Estimated by a model fitted to DFT

1. Fm-3m ThSe(100) on Pm-3m LaPb3(110): ML-estimated r²SCAN+rVV10 ideal work of separation 1 J m-2
2. tetragonal TaRu(101) deposited on cubic Si(110): ML-estimated r²SCAN+rVV10 (remark: this method failed a lab check: work of separation) ideal work of separation 4.01 J m-2
3. cubic AlAs(110) deposited on tetragonal SrCu2O2(100): ML-estimated r²SCAN+rVV10 ideal work of separation 0.7 J m-2
4. cubic V3Sb(100) deposited on cubic CoSi(100): ML-estimated r²SCAN+rVV10 ideal work of separation 3.66 J m-2
5. orthorhombic MoP2(021) deposited on hexagonal Ti2GaN(10-10): ML-estimated r²SCAN+rVV10 ideal work of separation 1.71 J m-2
6. tetragonal HfSiS(001) deposited on monoclinic Cu6Sn5(001): ML-estimated r²SCAN+rVV10 ideal work of separation 0.81 J m-2
7. orthorhombic FeAl3Si2(001) deposited on cubic MgSe(100): ML-estimated r²SCAN+rVV10 (remark: this method failed a lab check: work of separation) ideal work of separation 0.88 J m-2
8. Pm-3n Mo3Si(110) on Pm-3m ZrRh3(111): ML-estimated r²SCAN+rVV10 ideal work of separation 4.56 J m-2
9. hexagonal C(0001) deposited on cubic Ni(100): ML-estimated r²SCAN+rVV10 ideal work of separation 0.88 J m-2
10. hexagonal MoC(11-20) deposited on cubic Au(100): ML-estimated r²SCAN+rVV10 ideal work of separation 2.96 J m-2
11. cubic Mo(100) deposited on cubic Nb3Sn(111): ML-estimated r²SCAN+rVV10 ideal work of separation 4.71 J m-2
12. cubic Au(110) deposited on tetragonal TaAs(103): ML-estimated r²SCAN+rVV10 ideal work of separation 1.82 J m-2
13. P4/mmm MnAl(001) on P-4m2 AlInP2(100) [zincblende (110)]: ML-estimated r²SCAN+rVV10 (remark: this method failed a lab check: work of separation) ideal work of separation 2.31 J m-2
14. hexagonal YCo5(11-21) deposited on tetragonal Cu2CdSnTe4(001): ML-estimated r²SCAN+rVV10 (remark: this method failed a lab check: work of separation) ideal work of separation 2.18 J m-2
15. R-3m B6P(10-11) on F-43m ZnTe(110): ML-estimated r²SCAN+rVV10 ideal work of separation 1.4 J m-2
16. tetragonal TiH2(101) deposited on hexagonal Nd(0001): ML-estimated r²SCAN+rVV10 ideal work of separation 1.85 J m-2
17. rhombohedral NaYS2(0001) deposited on cubic Tl2PtCl6(111): ML-estimated r²SCAN+rVV10 ideal work of separation 0.49 J m-2
18. tetragonal GdVO4(100) deposited on tetragonal TbAsO4(100): ML-estimated r²SCAN+rVV10 ideal work of separation 1.66 J m-2
19. hexagonal NbN(10-10) deposited on trigonal SrZn2As2(10-11): ML-estimated r²SCAN+rVV10 (remark: this method failed a lab check: work of separation) ideal work of separation 0.79 J m-2
20. cubic TaIr3(100) deposited on tetragonal InGaSb2(001) [zincblende (100)]: ML-estimated r²SCAN+rVV10 (remark: this method failed a lab check: work of separation) ideal work of separation 3.34 J m-2
21. cubic TiRu(110) deposited on rhombohedral Ni3C(01-12): ML-estimated r²SCAN+rVV10 ideal work of separation 4.56 J m-2
22. Pm-3m Ni3Si(100) on Fm-3m MgO(100): ML-estimated r²SCAN+rVV10 (remark: this method failed a lab check: work of separation) ideal work of separation 1.1 J m-2
23. Pnma Cr3C2(001) on C2/m Sc2Si2O7(110): ML-estimated r²SCAN+rVV10 (remark: this method failed a lab check: work of separation) ideal work of separation 1.57 J m-2
24. rhombohedral LiPb(01-12) deposited on cubic AcH2(110): ML-estimated r²SCAN+rVV10 ideal work of separation 1.03 J m-2